Compound, Space group, Case, Theory, Remark, Result
RbCdCl3, Pnma, at 300 K, ML-r²SCAN+rVV10, -, Wigner coherence term as a percentage of total κL 23.8
Sr2ZnGaIrAu, P1, -, ML-r2SCAN meta-GGA, -, average interband dielectric loss factor ε″ over the 800–2500 nm band 29.6
Eu5S4F, #71, -, ML-r2SCAN meta-GGA, -, resistivity × MFP along the best axis 105 ×10⁻¹⁶ Ω m²
C2H9AsN4O4S, #2, O interstitial (O_i), ML-r²SCAN with HSE06 band edges, further charges may be stable, charge-state transition level (+/0) under the CBM 3.67 eV
Zn2VO3(PO4), Cm, -, ML-r²SCAN and HSE06, -, max. energy harvesting FoM 31.15 GPa
amorphous Ga35Si14Sb15Te36 (at.%), -, -, ML-r²SCAN+rVV10, a learned potential made the glass, mean number of nearest neighbours 3.4
W(110)/RuB2(210), -, -, ML-r²SCAN+rVV10, this method failed a lab check, angle of contact 78 °
Zr6Ti6Mn9Si7, #141, -, ML-r2SCAN meta-GGA, -, abs((N_↑ − N_↓)/(N_↑ + N_↓)) at EF 1.5 %
ErCo4Si2C, Pnnm, -, ML-r2SCAN meta-GGA, -, longitudinal sound velocity vL 6.45 km/s
K2SnSe6O21, #11, -, ML-r2SCAN meta-GGA, -, estimated smallest direct gap 3.24 eV
La7Y14Sn6Ge3, Immm, -, ML-r2SCAN meta-GGA, -, θ_Debye 252 K
Cs2WAs2O9, #59, -, ML-r²SCAN+SOC, -, linear spin-splitting coefficient of the conduction band 0.0000 eV Å
TaMn2Nb2CrSi, #166, -, ML-r2SCAN meta-GGA, -, atomisation energy per atom including spin-orbit effects 5.14 eV per atom
FeRhB, #46, -, ML-r2SCAN meta-GGA, -, spontaneous magnetization 1.156 T
Sr3SnSi2O9, #99, -, ML-r2SCAN meta-GGA, -, SOC-corrected formation energy -2.94 eV per atom
NaScTe2, #115, -, ML-r²SCAN+rVV10, -, elastic modulus (E) 27.2 GPa